Rough figures, taken from calculations and perturbed at random.

We consider the (Al$_{Si}$–P$_{Si}$) defect complex in sinoite (disilicon dinitride oxide), for which the approximate HSE06 E$_{bind}$ (isolated defects minus complex) for neutral pair from neutral constituents is about 5.48 eV.
Approximate HSE06 | the (Ca$_{Hf}$–V$_{O}$) defect complex in baddeleyite-type hafnium oxide | metastable charge-state transition level (0/+) under the CBM | about 5.2 eV
Estimated E$_{bind}$ (isolated defects minus complex) for n-type limit, E$_{F}$ = E$_{c}$ for the (Be$_{C}$–P$_{C}$) defect complex in cubic C (carbon) (Fd$\bar{3}$m, No. 227) (approximate HSE06): 1.74 eV.
If approximate PBE0 is used for the (Mg$_{Al}$–V$_{Al}$) defect complex in alpha-alumina (R$\bar{3}$c, No. 167) (remark: Mg_Al–v_Al can rearrange into a lower defect), the resulting charge-state transition level (2-/-) referenced to the VBM is 2.67 eV.
What does approximate HSE06 give for the segregation energy from bulk InP of a substitutional Se impurity (As or P site) at the In$_{0.5}$Al$_{0.5}$As/InP(001) interface (2D concentration of 1.43×10¹⁴ atoms per cm²)? about 0.0 eV.
Evaluating the charge-state transition level (2-/0) under the CBM for the (B$_{Ge}$–F$_{i}$) defect complex in diamond-cubic germanium with approximate HSE06 gives about 0.26 eV.
In approximate r²SCAN, the single-vacancy formation energy associated with Ni migration by the vacancy mechanism in Ag (Fm-3m, fcc, on Ag's site, paired with a vacancy of Ag) is about 0.53 eV.
Using approximate HSE06, we find that the metastable charge-state transition level (0/+) under the CBM for the (As$_{C}$–P$_{C}$) defect complex in diamond (carbon) (remark: As_C–P_C(0) has rearranged away from the named sites; the host may rearrange around As_C–P_C(0)) is 2.76 eV.
